Crystal & Symmetry & Functional & Resistivity times mean free path [×10⁻¹⁶ Ω m²] \\
\hline
monoclinic barium yttrium mercury boride (Ba4Y16Hg15B5) & Cm & ML-r2SCAN & 41 \\
tetragonal Ti3Co2Ga intermetallic & P4/mmm & ML-r2SCAN & 21 \\
trigonal TaMnFeCu intermetallic & P312 & ML-r2SCAN & 21 \\
orthorhombic chromium molybdenum arsenide (CrMoAs2) & Pmn2_1 & ML-r2SCAN & 36 \\
rhombohedral HfIrZnGa intermetallic & R3m & ML-r2SCAN & 17 \\
Nb6InMn & R-3 & ML-r2SCAN & 17 \\
orthorhombic silver sulfide (Ag9S5) & Pmma & ML-r2SCAN & 46 \\
hexagonal manganese cobalt germanide (MnCo5Ge3) & P6_3/mcm & ML-r2SCAN & 23 \\
trigonal gallium gold selenide (Ga3AuSe2) & P-3m1 & ML-r²SCAN+rVV10 & 21 \\
monoclinic Ni6RhZn2 intermetallic & C2/m & ML-r2SCAN & 10 \\
orthorhombic tantalum iron nitride (Ta4Fe8N3) & Immm & ML-r²SCAN+rVV10 & 24 \\
S3Al11 & Immm & ML-r2SCAN & 15 \\
orthorhombic La3MnSn7W intermetallic & Pccm & ML-r2SCAN & 33 \\
tetragonal Pd4Y2AsSi3 & P-4m2 & ML-r2SCAN & 13 \\
orthorhombic cerium rhodium silicide (Ce3Rh3Si2) & Pnma & ML-r2SCAN & 38 \\
orthorhombic V3Ni2 intermetallic & C222_1 & ML-r2SCAN & 15 \\
rhombohedral Zr3Fe7GaAl intermetallic & R3m & ML-r2SCAN & 25 \\
orthorhombic barium zinc germanide (Ba2Zn3Ge) & Imm2 & ML-r2SCAN & 30 \\
orthorhombic calcium nickel antimonide (CaNi2Sb2) & Pbam & ML-r2SCAN & 17 \\
orthorhombic La4CuAu3 intermetallic & Pmm2 & ML-r2SCAN & 17 \\
tetragonal MoPd3Cu2 intermetallic & P4/mmm & ML-r2SCAN & 9 \\
ZrFe4B2 & P21 & ML-r2SCAN & 20 \\
tetragonal Zr3Au2 intermetallic & P4/mbm & ML-r2SCAN & 18 \\
tetragonal TbSr2Ir intermetallic & I4/mmm & ML-r2SCAN & 28 \\
monoclinic Y2CoPd3 intermetallic & Cm & ML-r2SCAN & 26 \\
Al21CuAg6Au2 & P-1 & ML-r2SCAN & 15 \\
Hf2Mo4Zn3C3 & P4/nmm & ML-r2SCAN & 27 \\
monoclinic Sr6Pd3Au intermetallic & P2_1/m & ML-r2SCAN & 43 \\
orthorhombic CuMg2Al intermetallic & Pmmm & ML-r2SCAN & 11 \\
orthorhombic Nb4CoMo2Pt intermetallic & Imm2 & ML-r2SCAN & 17 \\
monoclinic CuLa2GeN & P2_1/m & ML-r2SCAN & 43 \\
orthorhombic SrGa2Sn4 intermetallic & Cmmm & ML-r2SCAN & 15 \\